According to ML-HSE06 with spin–orbit coupling, the junction between InxGa1−xAs (x = 0.625) and AlAs1−xSbx (x = 0.875), (001) orientation, at the in-plane lattice constant of GaSb (remark: this method failed a lab check) has a hole barrier from the first layer into the second of 0.0 eV.
According to ML-HSE06 with spin–orbit coupling, GaAs0.9375Sb0.0625/AlAs0.8125P0.125Sb0.0625 on GaAs(110) (remark: this method failed a lab check) has a hole barrier from the first layer into the second of 0.6 eV.
According to ML-HSE06 with spin–orbit coupling, the junction between InxGa1−xAs (x = 0.5) and In0.5Al0.1875Ga0.3125As, (001) orientation, at the in-plane lattice constant of Zn0.5Cd0.5Te (remark: this method failed a lab check) has a hole barrier from the first layer into the second of 0.1 eV.
According to ML-HSE06 with spin–orbit coupling, the junction between In0.3125Ga0.6875As0.4375P0.5625 and GaAs, (001) orientation, at the in-plane lattice constant of Si0.6875Ge0.3125 (remark: this method failed a lab check) has a hole barrier from the first layer into the second of -0.2 eV.
At the ML-HSE06 with spin–orbit coupling level, In0.25Al0.75As0.4375P0.5625/Al0.6875Ga0.3125As0.6875P0.3125 on In0.3125Al0.6875P(001) (remark: this method failed a lab check) shows a hole barrier from the first layer into the second of -0.1 eV.
At the ML-HSE06 with spin–orbit coupling level, the junction between Zn0.8125Cd0.1875S0.4375Se0.5625 and Si, (001) orientation, at the in-plane lattice constant of Si0.25Ge0.75 (remark: this method failed a lab check) shows a hole barrier from the first layer into the second of -0.9 eV.
At the ML-HSE06 with spin–orbit coupling level, In0.3125Al0.6875As/AlAs0.5625Sb0.4375 on InP(001) (remark: this method failed a lab check) shows a hole barrier from the first layer into the second of -0.2 eV.
According to ML-HSE06 with spin–orbit coupling, the junction between Al0.875Ga0.125As0.375Sb0.625 and InxGa1−xAs (x = 0.4375), (001) orientation, at the in-plane lattice constant of In0.8125Ga0.1875As (remark: this method failed a lab check) has a hole barrier from the first layer into the second of 0.0 eV.
At the ML-HSE06 with spin–orbit coupling level, Ge0.875Sn0.125/Zn0.9375Mg0.0625S0.1875Se0.8125 on GaSb(001) (remark: this method failed a lab check) shows a hole barrier from the first layer into the second of 1.4 eV.
At the ML-HSE06 with spin–orbit coupling level, AlAs0.875Sb0.125/AlAs0.875P0.125 on GaAs(001) (remark: this method failed a lab check) shows a hole barrier from the first layer into the second of 0.4 eV.
At the ML-HSE06 with spin–orbit coupling level, the junction between In0.375Al0.25Ga0.375Sb and AlxGa1−xSb (x = 0.0625), (001) orientation, at the in-plane lattice constant of GaSb (remark: this method failed a lab check) shows a hole barrier from the first layer into the second of 0.0 eV.
According to ML-HSE06 with spin–orbit coupling, Si/In0.5625Al0.4375P on Ge(110) (remark: this method failed a lab check) has a hole barrier from the first layer into the second of 0.5 eV.
According to ML-HSE06 with spin–orbit coupling, In0.1875Ga0.8125As/In0.625Ga0.375As0.125P0.875 on GaAs(001) (remark: this method failed a lab check) has a hole barrier from the first layer into the second of 0.4 eV.
At the ML-HSE06 with spin–orbit coupling level, the junction between InAs and In0.25Al0.75As0.375P0.625, (001) orientation, at the in-plane lattice constant of In0.875Al0.125As (remark: this method failed a lab check) shows a hole barrier from the first layer into the second of 0.3 eV.
At the ML-HSE06 with spin–orbit coupling level, the junction between In0.375Ga0.625As0.9375Sb0.0625 and Al0.5625Ga0.4375As0.5Sb0.5, (110) orientation, at the in-plane lattice constant of InP (remark: this method failed a lab check) shows a hole barrier from the first layer into the second of 0.0 eV.
According to ML-HSE06 with spin–orbit coupling, the junction between CdxMg1−xTe (x = 0.6875) and InSb, (110) orientation, at the in-plane lattice constant of InSb (remark: this method failed a lab check) has a hole barrier from the first layer into the second of -0.9 eV.